non-crystalline Ge38Te41S21 (at.%) | ML-r²SCAN (remark: a learned potential made the glass) | static relative permittivity 19.5
amorphous Zr61Al23Y12Pt4 oxynitride with 12% N | ML-r2SCAN+rVV10 (remark: a learned potential made the glass) | formation energy -3.29 eV per atom
Ti2SiC(114) surface (I4mm, #107) | an ML model of the study of adsorption in HSE06 (starting from r2SCAN's structures) | E_ads(H) from HSE06 -0.68 eV
Hf (P6/mmm, #191), dilute solid solution of aluminum | ML-r²SCAN | solution energy relative to the elemental solute -0.53 eV
V12Si5O24 (C2, #5) | ML-r2SCAN+U | formation energy per atom -2.64 eV per atom
Fe2SiSeO3 (C2, #5) | ML-r²SCAN (remark: without LO-TO splitting) | highest optical phonon frequency at Γ 923 cm^-1
SrSn4(PO4)6 (R-3, #148) | ML-r²SCAN | high-frequency dielectric constant ε_∞ 2.77
TaSbO4(114) surface (I41md, #109), from the bulk band edges | ML-r2SCAN+U | ionization energy 6.29 eV
amorphous Ti31Si28Sr24Ta17 oxide | ML-r²SCAN (remark: a learned potential made the glass) | formation energy -3.10 eV per atom
TaNbIr2Sn2 (Pm), Ta on Sn's site | ML-r2SCAN with HSE06 band edges (remark: further charges may be stable) | (+/0) CTL above the VBM 1.07 eV
Sc3Al5O12 (P3, #143), temperature: 300 | ML-r²SCAN | r2SCAN-BTE orientationally averaged lattice thermal conductivity at 300 K in the isotopically pure limit 8.8 W/m·K
NbH2Al (Pnnm, #58) | ML-r2SCAN+rVV10 | formation energy per atom -0.29 eV per atom
BiCrGeO5 (P21/c, #14) | ML-r2SCAN+U | formation energy per atom -1.91 eV per atom
Mn2NiO8 (P213, #198) | ML-HSE06 | estimated E_g 2.52 eV
Mg3ZnTe4 (Pmn21, #31) | ML-r²SCAN | bulk modulus B_0 39.9 GPa
SrAl2Sb2O7 (R32, #155), H interstitial defect (H_i), in the growth regime where the defect forms most readily | ML-r2SCAN with HSE06 band edges (remark: further charges may be stable) | defect formation energy E^f for a mid-gap Fermi level 0.99 eV